Machine-learning estimates, not calculations

{"compound": "silver sulfate (011) (Fddd) grown on strontium fluoride (110) (Fm-3m)", "method": "ML-predicted r2SCAN+rVV10", "work of interfacial separation [J/m2]": 0.83}
{"compound": "SrNb4O6(001) (P4/mmm) grown on dirhodium phosphide (100) (Fm-3m)", "method": "ML-predicted r2SCAN+rVV10", "work of interfacial separation [J/m2]": 2.26}
{"compound": "mercuric fluoride (100) (Fm-3m) grown on lead titanate (210) (P4mm)", "method": "ML-predicted r2SCAN+rVV10", "work of interfacial separation [J/m2]": 1.6}
{"compound": "LaZn(111) (Pm-3m) grown on lithium(110) (Im-3m)", "method": "ML-predicted r2SCAN+rVV10", "work of interfacial separation [J/m2]": 1.31}
{"compound": "R-3m Sb(0001) on P42/nmc ZrO2(100)", "method": "ML-predicted r2SCAN+rVV10", "remark": "this method failed a lab check: work of separation", "work of interfacial separation [J/m2]": 0.5}
{"compound": "copper(111) on BaO-terminated barium stannate (001)", "method": "ML-predicted r2SCAN+rVV10", "remark": "this method failed a lab check: a work of adhesion's change between two substrates", "work of separation (WoS) [J/m2]": 0.73}
{"compound": "P-6m2 WC(10-11) on Fdd2 Ag2O3(010)", "method": "ML-predicted r2SCAN+rVV10", "remark": "this method failed a lab check: work of separation", "work of interfacial separation [J/m2]": 7.81}
{"compound": "molybdenum monocarbide (11-20) (P-6m2) grown on Ni3Ge(111) (Pm-3m)", "method": "ML-predicted r2SCAN+rVV10", "work of interfacial separation [J/m2]": 3.97}
{"compound": "Cmcm TiSi2(021) on Fd-3m LaPt2(110)", "method": "ML-predicted r2SCAN+rVV10", "work of interfacial separation [J/m2]": 3.25}
{"compound": "Fm-3m PtIn2(111) on Fm-3m SrF2(110)", "method": "ML-predicted r2SCAN+rVV10", "remark": "this method failed a lab check: work of separation", "work of interfacial separation [J/m2]": 0.61}
{"compound": "aluminum diboride (0001) (P6/mmm) grown on silicon(100) (Fd-3m)", "method": "ML-predicted r2SCAN+rVV10", "remark": "this method failed a lab check: work of separation", "work of interfacial separation [J/m2]": 2.33}
{"compound": "niobium monoboride (001) (Cmcm) grown on CuAl(11-2) (C2/m)", "method": "ML-predicted r2SCAN+rVV10", "work of interfacial separation [J/m2]": 3.89}
{"compound": "palladium(100) (Fm-3m) grown on potassium fluoride (100) (Fm-3m)", "method": "ML-predicted r2SCAN+rVV10", "remark": "this method failed a lab check: work of separation", "work of interfacial separation [J/m2]": 0.44}
{"compound": "niobium(110) on divanadium carbide (110)", "method": "ML-predicted r2SCAN+rVV10", "remark": "this method has passed no lab check, and failed one on pairs that react", "work of separation (WoS) [J/m2]": 4.46}
{"compound": "titanium nitride (001) on BaO-terminated barium stannate (001)", "method": "ML-predicted r2SCAN+rVV10", "remark": "this method failed a lab check: a work of adhesion's change between two substrates", "work of separation (WoS) [J/m2]": 0.9}
{"compound": "P213 ZrOS(100) on I4/mcm Ba3TiS5(001)", "method": "ML-predicted r2SCAN+rVV10", "work of interfacial separation [J/m2]": 1.29}
{"compound": "R-3 Ba2BiSbO6(11-20) on F-43m ZnTe(110)", "method": "ML-predicted r2SCAN+rVV10", "work of interfacial separation [J/m2]": 0.62}
{"compound": "niobium diarsenide (20-1) (C2/m) grown on molybdenum ditelluride (001) (P2_1/m)", "method": "ML-predicted r2SCAN+rVV10", "work of interfacial separation [J/m2]": 0.53}
{"compound": "yttrium scandate (100) (Pnma) grown on scandium(III) selenide (001) (Fddd)", "method": "ML-predicted r2SCAN+rVV10", "work of interfacial separation [J/m2]": 1.38}
{"compound": "Pbcn Rh2O3(100) on I41/a CaWO4(001)", "method": "ML-predicted r2SCAN+rVV10", "work of interfacial separation [J/m2]": 2}
{"compound": "TbZn(100) (Pm-3m) grown on MgB9N(10-11) (R-3m)", "method": "ML-predicted r2SCAN+rVV10", "remark": "this method failed a lab check: work of separation", "work of interfacial separation [J/m2]": 3.5}
{"compound": "Zr5Te6(11-20) (P-3m1) grown on TbZn(110) (Pm-3m)", "method": "ML-predicted r2SCAN+rVV10", "work of interfacial separation [J/m2]": 1.84}
{"compound": "P21/c NdCuS2(001) on P63mc CdSe(10-10)", "method": "ML-predicted r2SCAN+rVV10", "work of interfacial separation [J/m2]": 0.64}
{"compound": "I4/mmm MoSi2(110) on Pbam Ru5Si3(110)", "method": "ML-predicted r2SCAN+rVV10", "work of interfacial separation [J/m2]": 4.68}
{"compound": "sodium bromide (100) (Fm-3m) grown on barium orthoplumbate (001) (I4/mmm)", "method": "ML-predicted r2SCAN+rVV10", "work of interfacial separation [J/m2]": 0.71}
{"compound": "ruthenium dioxide (100) (P4_2/mnm) grown on pentatitanium trisilicide (10-10) (P6_3/mcm)", "method": "ML-predicted r2SCAN+rVV10", "work of interfacial separation [J/m2]": 5.72}
{"compound": "hafnium diboride (11-20) (P6/mmm) grown on strontium zinc oxide (100) (Pnma)", "method": "ML-predicted r2SCAN+rVV10", "remark": "this method failed a lab check: work of separation", "work of interfacial separation [J/m2]": 2.66}
{"compound": "ruthenium aluminide (110) on Si-terminated cobalt monosilicide (111)", "method": "ML-predicted r2SCAN+rVV10", "remark": "this method has passed no lab check, and failed one on pairs that react", "work of separation (WoS) [J/m2]": 3.97}
{"compound": "gallium(II) sulfide (0001) (P6_3/mmc) grown on barium orthoplumbate (112) (I4/mmm)", "method": "ML-predicted r2SCAN+rVV10", "work of interfacial separation [J/m2]": 0.29}
{"compound": "ScPd3(100) (Pm-3m) grown on lanthanum monoselenide (100) (Fm-3m)", "method": "ML-predicted r2SCAN+rVV10", "work of interfacial separation [J/m2]": 2.39}
{"compound": "dimolybdenum nitride (100) (I4_1/amd) grown on tungsten(111) (Im-3m)", "method": "ML-predicted r2SCAN+rVV10", "work of interfacial separation [J/m2]": 4.28}
{"compound": "LaGa2(10-11) (P6/mmm) grown on nickel chloride (0001) (R-3m)", "method": "ML-predicted r2SCAN+rVV10", "remark": "this method failed a lab check: work of separation", "work of interfacial separation [J/m2]": 0.36}